Surrogate-model predictions

[surrogate r²SCAN+rVV10] Nb (110) deposited on Li-terminated LiAlO₂ (101) (remark: this method failed a lab check: a work of adhesion's change between two substrates): reversible work per unit area to separate the interface into two free surfaces = 0.98 J m-2